Predictions of a model fitted to DFT for possibly hypothetical materials

Ca2Ir3PdFe4 (P-4m2) by ML-r²SCAN -> bulk elastic modulus 134 GPa
In0.125Al0.875As0.625P0.375–ZnSe1−xTex (x = 0.375) heterointerface, pseudomorphic on GaAs(001) by ML-HSE06 + SOC (remark: this method failed a lab check) -> valence band step from the second layer to the first layer -0.29 eV
SrHfO3(010)/Ba2Bi2O5(100) junction by ML-r2SCAN+rVV10 with HSE06 band edges -> valence band step from the substrate to the film -1.22 eV
monoclinic As6CoRu(10-1) surface (C2/m, #12) by ML-PBEsol -> E_surf 1.10 J/m²